Sr2HOAt in C2/m | ML-r²SCAN+rVV10 | mean electron mass: 0.7 electron masses
Mg2Ti3Te5 in R-3m | ML-r2SCAN | resistivity at 300 K: 146 μΩ cm